Compound & Space group & System & Theory & Defect formation energy [eV] \\
\hline
Sr3Y(BO3)3 & R-3 & neutral Y vacancy, Y-rich & ML-r2SCAN meta-GGA & 14.09 \\
YGaTeO6 & P2_1 & V_Y^{×}, Y-rich & ML-r2SCAN meta-GGA & 15.47 \\
Hf14Mn13C8 & P-3m1 & V_C^{×}, C-rich & ML-r2SCAN meta-GGA & 2.18 \\
In2Si6S3N & Pmmn & neutral S vacancy, S-rich & ML-r2SCAN meta-GGA & 2.62 \\
Zr2O3(CO3) & C2/m & V_O^{×}, O-rich & ML-r2SCAN meta-GGA & 4.17 \\
LaBi3O6 & P21/m & neutral La vacancy, La-rich & ML-r2SCAN meta-GGA & 11.95 \\
Ba8SbAs3Se2 & I-4 & neutral Se vacancy, Se-rich & ML-r2SCAN meta-GGA & 5.00 \\
Ni2PdAl & Pnma & V_Pd^{×}, Pd-rich & ML-r2SCAN meta-GGA & 1.88 \\
KMgBeGaS4 & I-42m & V_K^{×}, K-rich & ML-r2SCAN meta-GGA & 4.24 \\
Ag2HgBi4O8 & P1 & V_O^{×}, O-rich & ML-r2SCAN meta-GGA & 1.97 \\
SnCu4GeP2 & P4/nmm & neutral P vacancy, P-rich & ML-r2SCAN meta-GGA & 1.07 \\
Al4GeTe4 & I-4 & V_Te^{×}, Te-rich & ML-r2SCAN meta-GGA & 3.24 \\